Machine-learning estimates, not calculations

{"compound": "ZnTe", "system": "V_{Zn}-mediated Hf_{Zn} diffusion, q=0", "method": "ML-predicted r2SCAN", "migration barrier [eV]": 1.46}
{"compound": "β-Si3N4", "system": "indium–strontium defect pair (In_{Si}–Sr_{Si})", "method": "estimated HSE06", "association energy for In_{Si}⁰ + Sr_{Si}⁺ -> (In_{Si}-Sr_{Si})⁺ (positive if bound) [eV]": 0.8}
{"compound": "monoclinic HfO2", "system": "magnesium–beryllium defect pair (Mg_{Hf}–Be_{i})", "method": "surrogate HSE06", "association energy for Mg_{Hf}⁰ + Be_{i}²⁺ -> (Mg_{Hf}-Be_{i})²⁺ (positive if bound) [eV]": 0.6}
{"compound": "cubic Y2O3", "space_group": "Ia-3", "system": "arsenic–hafnium defect pair (As_{O}–Hf_{Y})", "method": "ML-predicted HSE06", "remark": "shallow levels aren't counted", "double donor level (2+/+) below E_c [eV]": 3.56}
{"compound": "SiC", "space_group": "F-43m", "system": "Co migration by the interstitial mechanism, 3C, charge +1", "method": "ML-predicted r2SCAN", "migration barrier [eV]": 2.69}
{"compound": "h-BN", "space_group": "P63/mmc", "system": "interstitial Cu next to interstitial Li", "method": "ML-estimated HSE06", "association energy for Cu_{i}⁰ + Li_{i}⁺ -> (Cu_{i}-Li_{i})⁺ (positive if bound) [eV]": 0.72}
{"compound": "corundum (Al2O3)", "system": "bromine–copper defect pair (Br_{O}–Cu_{i})", "method": "ML-predicted HSE06", "remark": "shallow levels aren't counted", "triple donor level (3+/2+) above E_v [eV]": 2.29}
{"compound": "InP", "system": "titanium–cobalt defect pair (Ti_{In}–Co_{i})", "method": "ML-predicted HSE06", "association energy for Ti_{In}⁺ + Co_{i}⁺ -> (Ti_{In}-Co_{i})²⁺ (positive if bound) [eV]": -0.23}
{"compound": "InGaZnO4", "space_group": "P2/m", "system": "B on Zn's site next to Li on Zn's site, an ordered alloy", "method": "ML-predicted HSE06", "association energy for B_{Zn}⁺ + Li_{Zn}⁻ -> (B_{Zn}-Li_{Zn})⁰ (positive if bound) [eV]": 0.53}
{"compound": "LiTaO3", "space_group": "R3c", "system": "diffusion of interstitial gold, rhombohedral, q=-1", "method": "estimated r2SCAN", "migration barrier [eV]": 0.96}
{"compound": "monoclinic ZrO2", "space_group": "P21/c", "system": "boron–vacancy defect pair (B_{Zr}–V_{O})", "method": "ML-estimated HSE06", "association energy for neutral pair from neutral constituents (positive if bound) [eV]": 4.01}
{"compound": "AlN", "system": "zirconium–chlorine defect pair (Zr_{Al}–Cl_{i})", "method": "ML-HSE06", "association energy for Zr_{Al}⁺ + Cl_{i}⁰ -> (Zr_{Al}-Cl_{i})⁺ (positive if bound) [eV]": 0.68}
{"compound": "diamond (C)", "system": "antimony–hydrogen defect pair (Sb_{C}–H_{i})", "method": "surrogate HSE06", "association energy for neutral pair from neutral constituents (positive if bound) [eV]": 2.54}
{"compound": "Ge", "system": "yttrium–nitrogen defect pair (Y_{Ge}–N_{i})", "method": "estimated HSE06", "association energy for Y_{Ge}⁻ + N_{i}⁰ -> (Y_{Ge}-N_{i})⁻ (positive if bound) [eV]": 0.6}
{"compound": "zircon (ZrSiO4)", "system": "lithium–tin defect pair (Li_{Si}–Sn_{Zr})", "method": "ML-predicted HSE06", "association energy for Li_{Si}³⁻ + Sn_{Zr}²⁻ -> (Li_{Si}-Sn_{Zr})⁵⁻ (positive if bound) [eV]": -1.57}
{"compound": "Sc2O3", "space_group": "Ia-3", "system": "Na migration by the vacancy mechanism, bixbyite, on Sc's site, paired with a vacancy of Sc, charge -5", "method": "ML-r2SCAN", "migration barrier [eV]": 2.24}